| Formula | Theory | Remark | Formation energy [eV per atom] |
|---|---|---|---|
| amorphous Ni41Al32Y27 oxide | ML-DFT (r2SCAN) | a learned potential made the glass | -2.88 |